| Formula | Symmetry | System | Functional | ΔE_f [eV] |
|---|---|---|---|---|
| AgAs2In2O9Sr | #12 | neutral In vacancy, In-rich | ML-r2SCAN | 3.17 |
| Ni2SbY6 | #71 | neutral Ni vacancy, Ni-rich | ML-r²SCAN+rVV10 | 1.06 |
| MoO6Sr3 | #14 | neutral Sr vacancy, Sr-rich | ML-r2SCAN | 8.24 |
| Ni2TiMo | Fm-3m | neutral Ti vacancy, Ti-rich | ML-r2SCAN | 2.21 |
| Hf6Au7Al16 | Fm-3m | neutral Al vacancy, Al-rich | ML-r2SCAN | 0.74 |
| Mo2N4Ti | #60 | neutral N vacancy, N-rich | ML-r2SCAN | 2.26 |
| Y2H17W2C14N9 | Pmmn | neutral N vacancy, N-rich | ML-r2SCAN | 2.96 |
| L21 Fe2GaTi | - | neutral Fe vacancy, Fe-rich | ML-r2SCAN | 0.43 |
| BaBi3Sr | #63 | neutral Sr vacancy, Sr-rich | ML-r2SCAN | 2.94 |
| BaEu2NiO5 | P63 | neutral O vacancy, O-rich | ML-r²SCAN+U | 3.29 |
| LuCuZrS4 | P4122 | neutral S vacancy, S-rich | ML-r2SCAN | 3.43 |
| FeIrMnSi | #59 | neutral Fe vacancy, Fe-rich | ML-r2SCAN | 0.26 |
| Ca2CdO3 | #71 | neutral O vacancy, O-rich | ML-r2SCAN | 4.86 |
| OsSb2O7 | Pnna | neutral Os vacancy, Os-rich | ML-r²SCAN+U | 5.78 |
| Ag6O8SSi | #141 | neutral Si vacancy, Si-rich | ML-r2SCAN | 12.09 |
| FeO7Sr3Ti | #107 | neutral O vacancy, O-rich | ML-r²SCAN+U | 0.70 |